| Formula | Symmetry | System | Functional | Remark | Result |
|---|---|---|---|---|---|
| monolayer SnO on NbN(100) | - | - | ML-r2SCAN+rVV10 with HSE06 band edges | this method failed a lab check | n-type Schottky barrier height 1.36 eV |
| a-SiO2/a-HfO2 interface with Gd–Pb oxide interlayer (cation ratio 75:25) | - | - | ML-r2SCAN meta-GGA | a learned potential made the glass; this method failed a lab check; the HfO2 is largely crystalline | V_t shift -0.594 V |
| IrSr/ZrO2 stack, interfacial oxygen 4.5 nm⁻² | - | - | ML-r2SCAN meta-GGA | a learned potential made the glass | work of separation W_sep without relaxation 2.89 J/m2 |
| YCoBPb | P4/nmm | - | ML-r2SCAN meta-GGA | - | plasma energy 4.31 eV |
| ScAu on GaAs(001) | - | - | ML-r2SCAN meta-GGA | - | γ_int -0.02 J/m2 |
| Pb3FeO | Pm-3m | (100) slab | an ML model of the study of adsorption in HSE06 (starting from r2SCAN's structures) | - | S adsorption energy (HSE06) -0.54 eV |
| PuCl3 | R-3m | - | ML-r2SCAN+rVV10 | without LO-TO splitting | highest Γ-point phonon frequency 257 cm-1 |
| Mn2V3N5 | C2/m | - | ML-r2SCAN meta-GGA | - | ΔE_f -1.00 eV atom⁻¹ |
| ScAl7C4O4 | P65 | C-on-O antisite | ML-r2SCAN with HSE06 band edges | further charges may be stable | ε(0/−1) − E_v 0.60 eV |
| amorphous Ta54Mo33Al13 oxide | - | - | ML-r2SCAN with HSE06's shift | a learned potential made the glass; this method failed a lab check | estimated Tauc gap 4.16 eV |
| TiVSbO6 | P-1 | neutral O vacancy, O-rich chemical potentials | ML-r2SCAN+U | - | defect formation enthalpy ΔH_f 3.56 eV |
| Rb2Al12In3AgSb16 | P-4m2 | - | ML-r2SCAN+rVV10 | - | bulk elastic modulus 48.1 GPa |
| Li8N2Se | P-1 | - | ML-r2SCAN meta-GGA | - | low-frequency dielectric constant 14.2 |
| Ag2Au9Ga | P4/mmm | - | ML-r2SCAN meta-GGA | - | plasma energy 7.02 eV |
| Ti6Sn2B | Fm-3m | - | ML-r2SCAN meta-GGA | - | plasma energy 1.76 eV |
| Pr2Gd3Co3Sn4Ir3 | Cmmm | - | ML-r2SCAN meta-GGA | - | elastic shear modulus 48.5 GPa |
| As7PdPt7O5 | P2/m | - | ML-r2SCAN meta-GGA | - | orientation-averaged linear expansion coefficient α(300 K) 6.7 10⁻⁶/K |
| CdS(0001) with a FeAs overlayer | - | - | ML-r2SCAN with HSE06 band edges | this method failed a lab check | n-type Schottky barrier height 0.29 eV |
| Cr | Im-3m | dilute Mo solute | ML-r2SCAN meta-GGA | - | enthalpy of dissolution of the solute from its elemental form 0.59 eV |
| Pb2VRuO6 | P4mm | - | ML-PBE0 | without LO-TO splitting | highest Γ-point phonon frequency 846 cm-1 |
| Mg8ZnCd3S12 | Cmc21 | Cd on Mg's site | ML-HSE06 hybrid DFT | further charges may be stable | ε(0/−1) − E_v 3.88 eV |
| InSn2S3 | Immm | - | ML-r2SCAN meta-GGA | - | ΔE_f -0.44 eV atom⁻¹ |
| HfS | P-6m2 | (10-12) surface | ML-r2SCAN meta-GGA | - | ΔE_ads(H2O) at the r²SCAN level -1.43 eV |
| Ti2NiRh | P4/mmm | - | ML-r2SCAN meta-GGA | - | plasma energy 4.67 eV |